Estimates, from a fitted model

Columns: ML-estimated electron effective mass [m_e]; ML-estimated Young's modulus [gigapascals]; ML-estimated bulk modulus [GPa]; ML-estimated bandgap [eV]
GeCl = 0.78 16 11.7 2.8
AlInAs₂ = 0.08 90 68 1.6
Ca₉C₃N₁₀ = 0.8 77 76 3.1
Sr₃AlP₃ = 0.55 73 49.3 1.6
TeOS (P3m1) = 0.45 38 25.8 2.3
SrAg₈S₅ (P2₁/m) = 0.27 44 59 1.1
Ca₂Ge₃O₈ = 0.40 180 151 4.9
InAlZn3O6 = 0.29 160 164 3.4
CoSb₂.₉₉Te₀.₀₁ (Im3̄) = 0.51 150 95 0.26
CuAl₅S₈ = 0.62 110 95 2.9
Ga₃O₄ = 0.27 210 176 4.7
InGaCuSe4 = 0.14 57 42.0 1.4